Source of all values: a machine-learned model estimating the named method's output, not calculations or measurements. Some random noise has been added.

The ML-HSE06 data give the binding energy of the complex (energy cost of separating the pair) for neutral pair from neutral constituents for Ta_i-B_i in zinc blende SiGe (ordered alloy phase) as 1.7 eV.
With ML-HSE06, the E_b (positive means attraction) for neutral pair from neutral constituents for the Cr_Ge–Mo_Ge pair in diamond-cubic Ge (Fd-3m, #227) is 1.6 eV.
ML-HSE06 predicts the association energy (energy released on pairing) for neutral defects for Hf on Ge's site next to La on Ge's site in diamond-cubic Ge (Fd-3m) to be about 2.0 eV.
For the interfacial dopant segregation energy for the Ru/Ge (110) heterointerface hosting an extra C atom between lattice sites (remark: an idealized interface), the ML-r2SCAN value is -3.17 eV.
Modelling the vacancy-centred NP3V cluster in α-germanium (remark: all defects neutral) with ML-HSE06, one finds that the total vacancy-dopant binding energy is 5.6 eV.
The predicted complex binding energy (neutral pair from neutral constituents, energy released on pairing) for a Mn–Al defect pair (Mn(i)–Al(Ge)) in diamond-cubic Ge (Fd-3m), using ML-HSE06, is 1.4 eV.
Q: What is the ML-r2SCAN solute segregation energy (energy with the dopant at its preferred interface site less that with it in the semiconductor) for the C_i defect at the plane of contact between LaSi₂ and Ge (100) (remark: an idealized interface)? A: -2.52 eV.
In this work, the energy of segregation (dopant at the optimal interface site minus dopant in the semiconductor) for the Fe_i defect sitting between the Zr₅Ge₃ (Mn5Si3 type) film and the Si (100) surface (remark: an idealized interface) at the ML-r2SCAN level is about -2.5 eV.
Density functional theory with ML-r2SCAN puts the segregation energy per dopant atom for Zn on the Si sublattice where Ni₂In₃ (relaxed from COD 1538148) meets Si (100) (remark: an idealized interface) at about -2.0 eV.
